Estimates, from a fitted model

Columns: ML-estimated band gap [eV]; ML-estimated compression modulus [GPa]
Eu3In2P3.84As0.16 (#58): 0.43 53
Cu2CdGeS0.37Se3.63: 1.34 65
RbAgZrS3: 1.82 38.3
In1 O6 Rb1 Te2: 3.93 38.1
Eu1 Rb3 Se10 Y3 Zn3: 2.15 30.8
Ba1.88Ta15N0.02O31.98: 0.25 152
Eu6 Ge4 Na1 Pr1 S16: 2.04 45.5
Br2 O6 Zn1: 4.87 20.8
Cr0.94Rh0.06PSe4: 1.00 28.8
Cr3FeCl12: 1.87 19.8
Rb0.4Cs0.6ScSe2O6: 5.03 32.9
Ga2 O1 S3 Zn1: 3.56 59
InH6Cl2.25I0.75O3: 4.07 16.5
Ba1 Cu1 Se4 Sn2: 1.20 37.2
antimony monoiodide (#12): 0.91 17.1
La1 Li1 Se2: 2.56 44.3